These calculated values have been blurred a little, so none is exact

HfO2 in Pca21, O vacancy by approximate HSE06 → transition level below conduction band (+1/0) 2.19 eV